Machine-learning estimates, not calculations

estimated r²SCAN+rVV10 gives AgMg(110) in contact with PbWO4(001) (remark: this method failed a lab check: a work of adhesion's change between two substrates) a work of interfacial separation per unit area of 0.9 J m-2. estimated r²SCAN+rVV10 gives ScPt3(100)/ZrIr3(111) an interface separation energy of 4.2 J m-2.